Machine-learning estimates for materials that may not exist (not calculations).

Na1 P1 Pa1 S3 [Cmcm] by ML-r²SCAN => estimated least direct gap with spin-orbit coupling 0.50 eV
Cs1 Cu2 F8 Gd1 [I422] by ML-r²SCAN => distance to the next valence band of its spin 0.000 eV
LaPdPtGa [P-6m2] by ML-r²SCAN => hydrostatic bulk modulus 101 GPa
face-centered cubic Ag (110) deposited on rhombohedral ZnSnF₆ (011̄2) by ML-r2SCAN+rVV10 => shortest distance across 2.40 Å
Al9 Cu2 La3 [Immm] by ML-r²SCAN => lowest plasma frequency 2.76 eV
rhombohedral KPrS₂ (101̄4)/hexagonal ZnO (112̄0) heterointerface, lattice match 2 by ML-r2SCAN+rVV10 with HSE06 band edges (remark: 4f levels left out) => conduction offset (film less substrate) 1.29 eV
Au1 Cs5 Sb2 [P6₃/mmc], (0001)-oriented surface, from the bulk band edges by ML-HSE06 => electron affinity 0.87 eV
Ba2 Co1 H5 [I4mm] by ML-r2SCAN shifted to the HSE06 gap => refractive index at long wavelengths 2.64